Estimates for ideal, clean interfaces

ML-r²SCAN+rVV10 predicts that orthorhombic RbO(011) with a tetragonal InBi(102) overlayer (remark: this method failed a lab check: work of separation) has an interfacial work of separation of 0.44 J m⁻².